Learned estimates of DFT results (not simulated directly):

Within ML-r2SCAN, Cu₃PdSb₂ (space group P4̄m2) is found to have a universal anisotropic index of 0.44.
Sr2ScMg3As4 (space group P-4m2) was studied in ML-r2SCAN, where its universal anisotropic index equals 0.32.
Within ML-r2SCAN, EuPoOsRu5 (space group R3m) is found to have a universal anisotropic index of 1.27.
Ge₂SeTi₆ (space group P6̄2m) was studied in ML-r2SCAN, where its universal anisotropic index equals 0.203.
Ni₆PbY₁₂ (space group Im3̄) was studied in ML-r2SCAN, where its universal anisotropic index equals 0.041.
Within ML-r²SCAN+rVV10, CaMgSe₂ (space group R3̄m) is found to have a universal anisotropic index of 0.157.
Pt₂SrY (space group Pmn2₁) was studied in ML-r2SCAN, where its universal anisotropic index equals 0.35.
NbPbZr₂ (space group Fm3̄m) was studied in ML-r2SCAN, where its universal anisotropic index equals 2.21.
K3VO2Se2 (space group P21/c) was studied in ML-r2SCAN, where its universal anisotropic index equals 0.72.
Fe₉Pd₇Rh₄Si₂Y (space group Pm) was studied in ML-r2SCAN, where its universal anisotropic index equals 1.12.
Na2BeCo2GeTe4S3 (space group P21/c) was studied in ML-r²SCAN+rVV10, where its universal anisotropic index equals 1.32.
Within ML-r2SCAN, Ag₆GaPSr₂ (space group R3̄m) is found to have a universal anisotropic index of 1.86.